Machine-learning estimates, not calculations

Ba2BiSbO6(11-20) [R-3] on a CdSe(110) [F-43m] substrate by ML-r2SCAN+rVV10 → ideal work of separation 0.6 J/m2
Mo3Te4(01-12) [R-3] on a Pt2Ge(10-11) [P-62m] substrate by ML-r2SCAN+rVV10 → ideal work of separation 1.2 J/m2